Machine-learning estimates, not calculations

At the estimated DFT-HSE06 level, the titanium–manganese complex (Ti_{Ge}–Mn_{i}) in argutite (germanium dioxide) shows an association energy for Fermi energy at the conduction band edge (> 0 is attractive) of 0.24 eV.
According to surrogate DFT-HSE06, Ga on Be's site next to a vacancy of O in wurtzite BeO in P63mc (remark: shallow levels aren't counted) has a trap level Et − Ev (0/−) of 7.13 eV.
According to ML-DFT-HSE06, the bromine–scandium complex (Br_{Si}–Sc_{Si}) in 4H-silicon carbide in P63mc (remark: shallow levels aren't counted) has a trap level Et − Ev (+/0) of 1.43 eV.
At the ML-estimated DFT-HSE06 level, the hafnium–manganese complex (Hf_{Al}–Mn_{i}) in alpha-alumina in R-3c shows an association energy for Hf_{Al}^• + Mn_{i}^× ⇌ (Hf_{Al}-Mn_{i})^• (> 0 is attractive) of 0.81 eV.
At the ML-predicted DFT-HSE06 level, the copper–sulfur complex (Cu_{In}–S_{P}) in indium phosphide (InP) (remark: shallow levels aren't counted) shows a trap level Et − Ev (0/−) of 0.19 eV.
At the ML-predicted DFT-HSE06 level, the lanthanum–silicon complex (La_{Ga}–Si_{Ga}) in IGZO (InGaZnO4) in P2/m (long-range-ordered alloy) shows an association energy for neutral pair from neutral constituents (> 0 is attractive) of 0.24 eV.
At the ML-estimated DFT-HSE06 level, the aluminum–nitrogen complex (Al_{Ga}–N_{O}) in β-gallium oxide shows an association energy for Al_{Ga}^× + N_{O}^× ⇌ (Al_{Ga}-N_{O})^× (> 0 is attractive) of -0.21 eV.
At the ML-DFT-HSE06 level, Si migration by the interstitial mechanism in AlN in P63mc (wurtzite, charge +2) shows a migration barrier of 1.37 eV.
At the ML-estimated DFT-HSE06 level, Fe on Ga's site next to interstitial vanadium (V, which isn't a vacancy) in zinc-blende GaAs in F-43m (remark: shallow levels aren't counted) shows a trap level Et − Ev (+/0) of 0.55 eV.
At the estimated DFT-HSE06 level, the lithium–manganese complex (Li_{i}–Mn_{i}) in monoclinic zirconia in P21/c shows an association energy for Li_{i}^• + Mn_{i}^• ⇌ (Li_{i}-Mn_{i})^•• (> 0 is attractive) of 0.03 eV.
At the surrogate DFT-HSE06 level, the copper–lithium complex (Cu_{Si}–Li_{i}) in disilicon dinitride oxide (Si2N2O) in Cmc21 shows an association energy for Cu_{Si}′ + Li_{i}^• ⇌ (Cu_{Si}-Li_{i})^× (> 0 is attractive) of 1.57 eV.
At the ML-estimated DFT-HSE06 level, Pt on Si's site next to W on Si's site in diamond cubic Si in Fd-3m shows an association energy for Pt_{Si}′ + W_{Si}^• ⇌ (Pt_{Si}-W_{Si})^× (> 0 is attractive) of 1.47 eV.
At the estimated DFT-HSE06 level, the niobium–strontium complex (Nb_{Hf}–Sr_{Hf}) in hafnium oxide (HfO2) in Pca21 (remark: shallow levels aren't counted) shows a trap depth Ec − Et (3−/4−) of 0.27 eV.
According to ML-predicted DFT-HSE06, the nickel–lithium complex (Ni_{Ge}–Li_{i}) in germanium (Ge) (remark: shallow levels aren't counted) has a trap level Et − Ev (+/−) of 0.12 eV.
According to ML-estimated DFT-HSE06, the gallium–titanium complex (Ga_{Zn}–Ti_{Zn}) in zinc oxide (ZnO) has an association energy for Ga_{Zn}^• + Ti_{Zn}^•• ⇌ (Ga_{Zn}-Ti_{Zn})^••• (> 0 is attractive) of -0.91 eV.
According to estimated DFT-HSE06, the boron–titanium complex (B_{Zr}–Ti_{Hf}) in HZO (HfZrO4) in Pc (long-range-ordered alloy) has an association energy for Fermi level at the host's own trapped hole's level (> 0 is attractive) of 0.3 eV.
At the ML-estimated DFT-r2SCAN level, interstitial nickel diffusion in bixbyite scandium oxide in Ia-3 (singly positive) shows a migration barrier of 1.08 eV.
According to surrogate DFT-HSE06, the fluorine–zinc complex (F_{O}–Zn_{La}) in rhombohedral perovskite lanthanum aluminate has an association energy for Fermi energy at the valence band edge (> 0 is attractive) of 0.15 eV.
According to ML-predicted DFT-HSE06, the manganese–manganese complex (Mn_{Ga}–Mn_{Ga}) in gallium nitride (GaN) (remark: shallow levels aren't counted) has a trap level Et − Ev (0/−) of 1.69 eV.
At the ML-estimated DFT-HSE06 level, the hafnium–vacancy complex (Hf_{Ca}–V_{F}) in fluorite calcium fluoride (remark: shallow levels aren't counted) shows a trap level Et − Ev (3+/2+) of 6.29 eV.
According to ML-DFT-r2SCAN, Cl migration by the vacancy mechanism in La2O3 in P-3m1 (hexagonal, on O's site, paired with a vacancy of O, charge +1) has a migration barrier of 2.53 eV.
At the surrogate DFT-HSE06 level, B migration by the interstitial mechanism in WSe2 in P63/mmc (bulk 2H, charge -1) shows a migration barrier of 1.3 eV.
According to estimated DFT-HSE06, Ag on Si's site next to Na on Si's site in ZrSiO4 in I41/amd (remark: shallow levels aren't counted) has a trap level Et − Ev (0/−) of 1.55 eV.
According to estimated DFT-HSE06, the gallium–fluorine complex (Ga_{Mo}–F_{i}) in 2H-molybdenum disulfide has an association energy for Fermi energy at the conduction band edge (> 0 is attractive) of -0.97 eV.